Estimated by a model fitted to DFT

estimated r²SCAN+rVV10 run on P63/mmc Dy(0001) on a Pbam Y4C5(010) substrate finished: ideal work of separation (W_sep) = 2.96 J/m^2
estimated r²SCAN+rVV10 run on Fm-3m Al(100) on Pm-3m ScAl3(110) finished: ideal work of separation (W_sep) = 2.31 J/m^2
estimated r²SCAN+rVV10 run on P63/mmc YSF(10-10) on a Fm-3m RbH(100) substrate finished: ideal work of separation (W_sep) = 0.44 J/m^2
estimated r²SCAN+rVV10 run on P21212 Pd7Se4(100) on a P-6m2 WC(10-11) substrate finished: ideal work of separation (W_sep) = 3.12 J/m^2
estimated r²SCAN+rVV10 run on Li(110)/corundum-type In2O3(11−20) interface (remark: this method failed a lab check: a work of adhesion's change between two substrates) finished: separation work = 2.88 J/m^2
estimated r²SCAN+rVV10 run on Pmmn Cu3Al(100) on Pmmn Cu3Ge(100) finished: ideal work of separation (W_sep) = 3.1 J/m^2
estimated r²SCAN+rVV10 run on P-3m1 Ti2O(0001) on an I-42m Ag2BaGeS4(100) substrate (remark: this method failed a lab check: work of separation) finished: ideal work of separation (W_sep) = 2.87 J/m^2
estimated r²SCAN+rVV10 run on P63/mmc Ti2AlC(0001) on a Fm-3m YB12(111) substrate finished: ideal work of separation (W_sep) = 8.41 J/m^2
estimated r²SCAN+rVV10 run on R-3m Ti5Al2C3(0001) on a Pmmn RuB2(100) substrate finished: ideal work of separation (W_sep) = 4.74 J/m^2
estimated r²SCAN+rVV10 run on Fm-3m Co2FeSi(110) on a R-3m LiPb(10-11) substrate finished: ideal work of separation (W_sep) = 1.87 J/m^2
estimated r²SCAN+rVV10 run on Ru(0001)/Ti-terminated Ti2AlN(0001) interface (remark: this method has passed no lab check, and failed one on pairs that react) finished: separation work = 5.89 J/m^2
estimated r²SCAN+rVV10 run on P6322 Ni3N(0001) on a Fm-3m HoS(100) substrate finished: ideal work of separation (W_sep) = 2.47 J/m^2
estimated r²SCAN+rVV10 run on P63/mmc Hf(10-10) on a Fm-3m NdSb(100) substrate finished: ideal work of separation (W_sep) = 2.03 J/m^2
estimated r²SCAN+rVV10 run on Ca(001)/Sr-terminated SrMoO3(001) interface (remark: this method has passed no lab check, and failed one on pairs that react) finished: separation work = 0.75 J/m^2
estimated r²SCAN+rVV10 run on Fd-3m MgCu2(111) on a R-3c RhF3(0001) substrate (remark: this method failed a lab check: work of separation) finished: ideal work of separation (W_sep) = 4.71 J/m^2
estimated r²SCAN+rVV10 run on P-6m2 TaN(10-10) on a Fm-3m SrTe(100) substrate (remark: this method failed a lab check: work of separation) finished: ideal work of separation (W_sep) = 0.63 J/m^2
estimated r²SCAN+rVV10 run on I4/mmm NbGa3(101) on a P-6m2 NbN(10-10) substrate finished: ideal work of separation (W_sep) = 2.02 J/m^2
estimated r²SCAN+rVV10 run on Pm-3m PrMg(111) on a R-3m Sr3V2O8(0001) substrate (remark: this method failed a lab check: work of separation) finished: ideal work of separation (W_sep) = 1.58 J/m^2
estimated r²SCAN+rVV10 run on I4mm Pb2ZrTiO6(110) [perovskite (100)] on a Fm-3m NaCl(110) substrate finished: ideal work of separation (W_sep) = 0.8 J/m^2
estimated r²SCAN+rVV10 run on R-3m B6As(10-11) on F-43m InP(110) finished: ideal work of separation (W_sep) = 2.16 J/m^2
estimated r²SCAN+rVV10 run on P6/mmm ThIr5(11-21) on a Fd-3m C(111) substrate (remark: this method failed a lab check: work of separation) finished: ideal work of separation (W_sep) = 4.75 J/m^2
estimated r²SCAN+rVV10 run on Fm-3m HfC(100) on Fd-3m La2Sn2O7(100) (remark: this method failed a lab check: work of separation) finished: ideal work of separation (W_sep) = 1.82 J/m^2
estimated r²SCAN+rVV10 run on Pmmn Cu3Sn(001) on Pnma CaZrO3(010) (remark: this method failed a lab check: work of separation) finished: ideal work of separation (W_sep) = 0.83 J/m^2
estimated r²SCAN+rVV10 run on Fd-3m La2Sn2O7(100) on a Pmc21 AlGaN2(100) [wurtzite (11-20)] substrate finished: ideal work of separation (W_sep) = 1.94 J/m^2
estimated r²SCAN+rVV10 run on Pnma NiGe(101) on Pnma Ca3SiO(110) (remark: this method failed a lab check: work of separation) finished: ideal work of separation (W_sep) = 1.8 J/m^2
estimated r²SCAN+rVV10 run on P4/mmm MnPt(101) on R-3c GaF3(0001) (remark: this method failed a lab check: work of separation) finished: ideal work of separation (W_sep) = 1.21 J/m^2
estimated r²SCAN+rVV10 run on Fm-3m Pt(110) on a Cmcm SrSn(111) substrate finished: ideal work of separation (W_sep) = 3.41 J/m^2
estimated r²SCAN+rVV10 run on P21/m Pt6Si5(001) on a Fm-3m Co2FeSi(111) substrate finished: ideal work of separation (W_sep) = 4.18 J/m^2
estimated r²SCAN+rVV10 run on Fm-3m Al(100) on a Pmmn RuB2(100) substrate finished: ideal work of separation (W_sep) = 2.87 J/m^2
estimated r²SCAN+rVV10 run on Ba(110) on ReB2(10−10) (rhenium diboride structure) (remark: this method has passed no lab check, and failed one on pairs that react) finished: separation work = 2.5 J/m^2
estimated r²SCAN+rVV10 run on P63/mcm Zr5Al3C(10-10) on a Pmmn RuB2(110) substrate finished: ideal work of separation (W_sep) = 3.83 J/m^2
estimated r²SCAN+rVV10 run on Fddd TiSi2(001) on a Pm-3n Nb3Te(111) substrate finished: ideal work of separation (W_sep) = 3.65 J/m^2